Machine-learning estimates, not calculations

- CsCl-type VTc(110)/orthorhombic antiperovskite Ba3GeO(010) stack: estimated r2SCAN+rVV10 (remark: this method failed a lab check: work of separation) work per unit area to separate the interface into two free surfaces 1.4 J m⁻²
- monoclinic TaS3(10-2)/hexagonal NbN(10-10) stack: estimated r2SCAN+rVV10 work per unit area to separate the interface into two free surfaces 0.3 J m⁻²
- P63/mmc Dy(0001) on I41md NbP(101): estimated r2SCAN+rVV10 work per unit area to separate the interface into two free surfaces 4 J m⁻²
- Be(0001) on MoN-ended MoN(11−20) (δ-MoN structure): estimated r2SCAN+rVV10 (remark: this method has passed no lab check, and failed one on pairs that react) reversible work per unit area to separate the interface into two free surfaces 3.3 J m⁻²
- cubic SrMg(100)/cubic perovskite RbGeI3(100) stack: estimated r2SCAN+rVV10 (remark: this method failed a lab check: work of separation) work per unit area to separate the interface into two free surfaces 1.5 J m⁻²
- P42/mnm RuO2(101) on P4/mbm Nb3B2(111): estimated r2SCAN+rVV10 work per unit area to separate the interface into two free surfaces 4.6 J m⁻²
- rhombohedral PtTe(0001)/β-Co(100) stack: estimated r2SCAN+rVV10 work per unit area to separate the interface into two free surfaces 1.9 J m⁻²
- B35 CoSn(10-10)/L12 ThRh3(100) stack: estimated r2SCAN+rVV10 work per unit area to separate the interface into two free surfaces 3.9 J m⁻²
- tetragonal LaOCl(001)/tetragonal ZnSnP2(100) stack: estimated r2SCAN+rVV10 work per unit area to separate the interface into two free surfaces 0.3 J m⁻²
- tetragonal WSi2(110)/B2 HoHg(111) stack: estimated r2SCAN+rVV10 work per unit area to separate the interface into two free surfaces 2.8 J m⁻²
- A15 Nb3Te(110)/body-centered cubic K(110) stack: estimated r2SCAN+rVV10 work per unit area to separate the interface into two free surfaces 0.9 J m⁻²
- hexagonal Pt2Ge(11-21)/orthorhombic TlF3(010) stack: estimated r2SCAN+rVV10 (remark: this method failed a lab check: work of separation) work per unit area to separate the interface into two free surfaces 1.1 J m⁻²